Machine-learning estimates, not calculations

- ferroelectric orthorhombic HfO$_{2}$, carbon substitutional on oxygen neighboring a molybdenum substitutional on hafnium: ML-predicted HSE (remark: shallow levels aren't counted) trap level E$_{t}$ − E$_{v}$ (0/4+) 2.59 eV
- tetragonal ZrSiO$_{4}$ (I4$_{1}$/amd), hafnium diffusing interstitially, zircon-type, q = +4: ML-r²SCAN migration barrier 1.07 eV
- cubic Y2O3 (Ia-3), Cu on Y's site next to Si on O's site: ML-HSE (remark: shallow levels aren't counted) trap level E$_{t}$ − E$_{v}$ (5+/6+) 0.6 eV
- cubic CaF$_{2}$ (Fm-3m), boron substitutional on calcium neighboring a carbon substitutional on fluorine: estimated HSE (remark: shallow levels aren't counted) trap level E$_{t}$ − E$_{v}$ (4+/6+) 2.83 eV